Machine-learning estimates, not calculations

Q: What does estimated r2SCAN+rVV10 give for rhombohedral Ni$_3$S$_2$ (10$\bar{1}$1) on top of rhombohedral KLaTe$_2$ (0001) (remark: this method failed a lab check: work of separation)?
A: The work of separation (WoS) is 0.29 J/m².

Task: estimate the estimated r2SCAN+rVV10 result for cubic V$_3$Si (100) on top of trigonal ZrTe$_2$ (0001).
Answer: work of separation (WoS) 1.66 J/m²

Task: estimate the estimated r2SCAN+rVV10 result for monoclinic CuAl (11$\bar{2}$) on top of orthorhombic Cu$_2$SnTe$_3$ (010).
Answer: work of separation (WoS) 1.38 J/m²

Q: What does estimated r2SCAN+rVV10 give for β-Co (100) on top of quartz-type AlAsO$_4$ (01$\bar{1}$2) (remark: this method failed a lab check: work of separation)?
A: The work of separation (WoS) is 1.67 J/m².

Task: estimate the estimated r2SCAN+rVV10 result for a film of W (110) on MgAl$_2$O$_4$ (001) (remark: this method failed a lab check: a work of adhesion's change between two substrates).
Answer: interfacial cleavage energy 1.15 J/m²

Q: What does estimated r2SCAN+rVV10 give for tetragonal Mo$_2$B (001) on top of cubic V$_3$Sn (100)?
A: The work of separation (WoS) is 4.88 J/m².

Q: What does estimated r2SCAN+rVV10 give for wurtz-stannite AgCd$_2$GaS$_4$ (100) on top of tetragonal SnO$_2$ (100)?
A: The work of separation (WoS) is 0.98 J/m².

Q: What does estimated r2SCAN+rVV10 give for cubic RuAl (100) on top of orthorhombic YSi (001)?
A: The work of separation (WoS) is 4.61 J/m².